{"compound": "NaBiO₃(0001)/cubic C(110)", "method": "ML-r²SCAN+rVV10 with HSE06 band edges", "valence-band edge of the film above that of the substrate [eV]": -0.02}
{"compound": "amorphous Si36Ge25Te29S10", "method": "ML-r²SCAN+rVV10", "remark": "a learned potential made the glass", "mass per unit volume [g/cm^3]": 4.13}
{"compound": "FeCo(110)/Sc₂O₃(100) interface", "method": "ML-r²SCAN+rVV10 with HSE06 band edges", "remark": "this method failed a lab check", "Schottky barrier to the conduction band [eV]": 2.03}
{"compound": "Ni₂Si(001)/La₂O₂Se(0001) interface", "method": "ML-r²SCAN+rVV10 with HSE06 band edges", "remark": "this method failed a lab check", "Schottky barrier to the conduction band [eV]": 1.33}
{"compound": "LiSbF6", "space_group": "R-3", "system": "W on Sb's site", "method": "ML-HSE06", "remark": "further charges may be stable", "(+1/0) defect level above the top of the valence band [eV]": 5.06}
{"compound": "CoSn₂ on top of ZnO(101̄0)", "method": "ML-r²SCAN with HSE06 band edges", "remark": "this method failed a lab check", "Schottky barrier to the conduction band [eV]": -0.02}
{"compound": "Ba₃CeNp₂O₉ (barium cerium neptunium oxide)", "space_group": "P2₁, No. 4", "system": "carbon-for-oxygen substitution", "method": "ML-HSE06", "remark": "further charges may be stable", "(0/-1) defect level above the top of the valence band [eV]": 1.45}
{"compound": "4H-SiC with an a-Mg₀.₆Sc₀.₄O₁.₂ overlayer", "method": "ML-r²SCAN with hybrid band edges", "remark": "a learned potential made the glass; this method failed a lab check", "conduction-band edge of the insulator above that of the semiconductor [eV]": 0.36}
{"compound": "trisilicon tetranitride", "space_group": "P31c, No. 159", "system": "manganese-for-nitrogen substitution", "method": "ML-DD-RSH-CAM", "remark": "further charges may be stable", "(+1/0) defect level above the top of the valence band [eV]": 2.93}
{"compound": "Cr₂Ag₆Si (chromium silver silicide)", "space_group": "Fm3̄m, No. 225", "method": "ML-r²SCAN", "bulk modulus B0 [GPa]": 101}
{"compound": "C₂₄H₃₈N₈O₈", "space_group": "P1̄, No. 2", "method": "ML-r²SCAN+rVV10", "electron band mass [m₀]": 10.3}
{"compound": "NiAl(110) contact to 1L-WSe₂", "method": "ML-r²SCAN+rVV10 with HSE06 band edges", "remark": "this method failed a lab check", "Schottky barrier to the conduction band [eV]": 0.75}
{"compound": "amorphous SiO2/HfO2 with an oxide layer of 50% Tl and 50% W", "method": "ML-r²SCAN", "remark": "a learned potential made the glass; this method failed a lab check; the HfO2 is largely crystalline", "change in threshold voltage [V]": -0.743}
{"compound": "Bi₃InGe₂Se₈(100) surface", "space_group": "C2/m, No. 12", "system": "from the bulk band edges", "method": "ML-r²SCAN+rVV10", "E_vac − E_VBM [eV]": 5.01}
{"compound": "amorphous Si₀.₇₁P₀.₂₉O₂.₁₄₅", "method": "ML-r²SCAN with HSE06's shift", "remark": "a learned potential made the glass; this method failed a lab check", "estimated Tauc band gap [eV]": 7.78}
{"compound": "Ce(111) deposited on sinoite-structured Si₂N₂O(110)", "method": "ML-r²SCAN+rVV10 with HSE06 band edges", "Schottky barrier to the conduction band [eV]": 3.33}
{"compound": "Cs₂NpAs₃O₁₂", "space_group": "R3̄m, No. 166", "method": "ML-r²SCAN", "estimated Eg [eV]": 1.07}
{"compound": "Ca₂CuGeSi₂", "space_group": "Fmmm, No. 69", "method": "ML-PBEsol", "room-temperature resistivity [μΩ·cm]": 41.8}
{"compound": "Zr3TiO8", "space_group": "I-42m", "system": "N on O's site", "method": "ML-r²SCAN with HSE06 band edges", "remark": "further charges may be stable", "(0/-1) defect level above the top of the valence band [eV]": 1.80}
{"compound": "amorphous Ta77Si15Hf8 oxide", "method": "ML-r²SCAN", "remark": "a learned potential made the glass", "static dielectric constant": 15.1}
{"compound": "MgMnTeSe", "space_group": "R3m, No. 160", "method": "ML-r²SCAN+rVV10", "electron band mass [m₀]": 2.12}
{"compound": "TaVSbTe₆", "space_group": "P3, No. 143", "method": "ML-r²SCAN+rVV10", "bulk modulus B0 [GPa]": 29.6}
{"compound": "hexagonal Co(0001)/Ba₄Ta₂O₉(0001) interface", "method": "ML-r²SCAN+rVV10 with HSE06 band edges", "remark": "this method failed a lab check", "Schottky barrier to the conduction band [eV]": 4.73}
{"compound": "molybdenum(IV) telluride", "space_group": "P6₃/mmc, No. 194", "system": "hafnium-for-molybdenum substitution", "method": "ML-HSE06", "remark": "further charges may be stable", "(0/-1) defect level above the top of the valence band [eV]": 0.38}